# Machine-learning estimates for real and hypothetical materials (not first-principles results)

Q: What does ML-r2SCAN give for SrCa2Al2N4 (space group Cm) (at 300 K)?
A: The frequency below which phonons contribute 50% of κ_L is 74 cm-1.

Q: What does ML-r2SCAN give for orthorhombic Ti₂Mo₃Si₄ (space group Pnma)?
A: The figure of merit ρ_0λ is 22 ×10⁻¹⁶ Ω m².

Task: estimate the ML-r2SCAN result for tetragonal Ca₃LaIn₂O₃ (space group I4mm).
Answer: 400–700 nm absorption cross section per volume of a sphere in water in the small-particle limit 26 μm²/μm³

Task: estimate the ML-r2SCAN result for tetragonal carbonyl sulfide (COS) (space group P4/nmm).
Answer: effective hole mass parallel to the ab plane 2.7 mₑ